Compound; Space group; System; Theory; Result
SrGe5In2; C2/m; -; ML-DFT-r2SCAN; DFT+SOC formation energy -0.17 eV atom⁻¹
Sc6LaAs2S3; C2/m; -; ML-DFT-r2SCAN; root-mean-square Fermi velocity 3.44 ×10⁵ m/s
CsScP2Se2S5; C2; -; ML-r2SCAN + SOC; VB spin splitting 2.68 meV
Hg2CoTaO6; P21/c; -; ML-r2SCAN+U and HSE06; ω_LO,max 773 cm^-1
NaLaZn10; Pmmm; -; ML-DFT-r2SCAN; sound velocity v_T (shear mode) 2.43 km/s
LaPt2Ga2; I4/mmm; -; ML-DFT-r2SCAN; ħω_p (intraband, unscreened) 5.61 eV
As2Te3; P31; at 300 K; ML-DFT-r2SCAN; κ_L at 100 nm grain size 0.80 W/m·K
Er3Bi2AsS9; C2; -; ML-r2SCAN shifted to the HSE06 gap; theoretical maximum power conversion efficiency of a 0.5 μm thick solar cell from direct absorption 10.8 %
Na2HgGe2S6; Cc; -; ML-r2SCAN+rVV10 shifted to the HSE06 gap; n_c(589 nm) 2.34
KHoSe2; R-3m; 300 K; ML-r2SCAN+rVV10; κ_L,c 2.61 W/m·K
CuGa3O8; C2/m; -; ML-r2SCAN+U; C11 245 GPa
ZrPdZnIn; F-43m; -; ML-DFT-r2SCAN; universal anisotropy index A^U 3.7
Mg2InPN4; Pmn21; -; ML-r2SCAN shifted to the HSE06 gap; α_direct at λ = 589 nm 0.0 per μm
Mn2Zn4In9Pd9; P4/mmm; -; ML-DFT-r2SCAN; N(E_F) with SOC 0.323 per eV per atom
Ca6Ag2Pd; Immm; -; ML-DFT-r2SCAN; crystal density 3.40 g/cm^3
Pb6S7; P21/m; -; ML-r2SCAN shifted to the HSE06 gap; birefringence Δn at 589 nm 0.28